Estimated by a model fitted to DFT

{"compound": "diamond cubic Si", "space_group": "Fd-3m", "system": "B on Si's site next to interstitial Be", "method": "estimated HSE06 hybrid DFT", "binding energy for B_Si¹⁻ + Beᵢ¹⁺ -> (B_Si–Beᵢ)⁰ (isolated defects minus complex) [eV]": 0.71}
{"compound": "baddeleyite (ZrO₂)", "system": "substitutional Al impurity at the Zr site neighboring Zr on the O site", "method": "surrogate HSE06 hybrid DFT", "binding energy for Al_Zr¹⁻ + Zr_O²⁺ -> (Al_Zr–Zr_O)¹⁺ (isolated defects minus complex) [eV]": 2.51}